Values estimated by a neural network for real and hypothetical materials (not calculations)

[ML-r2SCAN] Na4TaSbO6 (No. 5): hole effective mass = 2.66 m_0
[ML-PBEsol] Cr4Mo3N3 (No. 189): heat of formation = -0.44 eV/atom